1. monolayer SnS2 on CoSi2(111): ML-r2SCAN+rVV10 unrelaxed work of separation 0.9 J/m²
2. HgCTe (space group Pmma), (011) surface: ML-DFT (PBEsol) work function 4.5 eV
3. Ce2 In10 Pd3 Zn4 (space group No. 48): ML-DFT (r2SCAN) bulk modulus 76 GPa
4. Ir1 S9 Ti3 V2(21$\bar{1}$) (space group No. 11): ML-DFT (r2SCAN) adsorption energy of F by r2SCAN -1.0 eV
5. In0.3125Ga0.6875As0.75P0.25/InAs on InAs(110): ML-HSE06 + SOC (remark: this method failed a lab check) electron barrier from the first layer into the second 0.0 eV
6. CsSrBi (space group Fmm2), (113) surface, from the bulk band edges: ML-hybrid DFT (HSE06) ionization potential 2.8 eV
7. NiAl(110) (Pm$\bar{3}$m)/GaAs(111)A (F$\bar{4}$3m) junction, coincidence cell 3: ML-r2SCAN+rVV10 (remark: this method failed a lab check) work of separation 1.6 J/m²
8. Al4 Ir3 Pt1 (space group No. 10), neutral Pt monovacancy, Pt-rich limit: ML-DFT (r2SCAN) defect formation energy 1.4 eV
9. film of Cu$_{3}$Au(111) on MoO$_{2}$(100) (tugarinovite type): ML-r2SCAN+rVV10 (remark: this method failed a lab check) work of separation 1.3 J/m²
10. Ru2 Si1 Zr1(110) (space group No. 123): ML-DFT (r2SCAN) surface energy 2.1 J/m²
11. Mo5 Si3(102) (space group No. 140): ML-DFT (PBEsol) work function 4.6 eV
12. Dy2 Hf3(10$\bar{1}$) (space group No. 11): ML-DFT (r2SCAN) surface energy 1.3 J/m²
13. V3W (space group Pm-3n), (111) surface: ML-DFT (r2SCAN) work function 3.9 eV
14. film of Sr(111) on Al-terminated V$_{2}$AlC(0001) (211 MAX type): ML-r2SCAN+rVV10 (remark: this method failed a lab check) work of separation 1.6 J/m²
15. MgSe/Ge, strained to GaAs (001): ML-HSE06 + SOC (remark: this method failed a lab check) electron barrier from the first layer into the second -0.4 eV
16. Nb$_{3}$Si(100) (P4$_{2}$/n)/CaHBr(001) (P4/nmm): ML-r2SCAN+rVV10 with HSE06 band edges (remark: this method failed a lab check) electron barrier 0.9 eV
17. Ba3 Hg2 O6 S1 Zn2 (space group No. 11), O-site I: ML-r2SCAN with HSE06 band edges (remark: further charges may be stable) transition level above valence band (0/-1) 2.1 eV
18. P63/mmc Ti2AlN(0001) on Cmc21 Mg2PN3(100): ML-r2SCAN+rVV10 (remark: this method failed a lab check) work of separation 1.9 J/m²
19. Pd1 Sc2 Tl1 (space group No. 123): ML-DFT (r2SCAN) estimated band gap 0.0 eV
20. KNbO$_{3}$/PbTi$_{0.5}$Hf$_{0.5}$O$_{3}$, strained to BaSnO$_{3}$ (001): an ML model of a dielectric-dependent hybrid + SOC (remark: this method failed a lab check) electron barrier from the first layer into the second 1.1 eV
21. amorphous Te$_{0.73}$Hf$_{0.27}$O$_{2}$: ML-DFT (r2SCAN) (remark: a learned potential made the glass) static dielectric constant 18
22. GaP$_{0.1875}$As$_{0.8125}$/Al$_{0.25}$Ga$_{0.75}$As$_{0.125}$Sb$_{0.875}$, strained to AlP (001): ML-HSE06 + SOC (remark: this method failed a lab check) hole barrier from the first layer into the second -1.1 eV
23. Al1 Co1 Ge2 Sr1 (space group No. 38): ML-hybrid DFT (HSE06) estimated band gap 0.0 eV
24. Nb2Co2AlBi (space group I-4): ML-hybrid DFT (HSE06) estimated band gap 1.2 eV